Surrogate-model predictions

crystal & space group & case & theory & migration barrier [eV] \\
\hline
Ru & P63/mmc & P migration by the vacancy mechanism, hcp, on Ru's site, paired with a vacancy of Ru & ML-r2SCAN meta-GGA & 1.77 \\
SiC & F-43m, No. 216 & diffusion of interstitial arsenic, 3C, +2 charge state & surrogate r2SCAN meta-GGA & 2.77 \\